Neural-network predictions for real and hypothetical materials

Bi₃HfZrTa₁₁O₃₆ (P1) by ML-r²SCAN -> static dielectric constant κ 49.6
AuBi₃Mg₄O₁₂ (P1) by ML-r²SCAN -> bulk modulus K 118 GPa